Crystal	Theory	Remark	Material density [g/cm^3]
a-Fe$_{76}$Zr$_7$Co$_4$P$_{13}$	ML-r2SCAN	a learned potential made the glass	7.27
non-crystalline Ge$_{17}$Si$_{72}$P$_{11}$	ML-r2SCAN+rVV10	a learned potential made the glass	3.80
amorphous Si52Al48 oxynitride with 22% N	ML-r2SCAN+rVV10	a learned potential made the glass	2.82
amorphous Au73Y23Ta4	ML-r2SCAN	a learned potential made the glass	12.57